Estimates, from a fitted model

Each compound, then its ML-estimated thermal conductivity [W/(cm K)]
Nb2 Pd1 Se6, 0.055
CsSrI2PbCl3, 0.00346
Gd2.75Fe5Pb0.25O12, 0.0365
Er1 Gd1 O3, 0.0244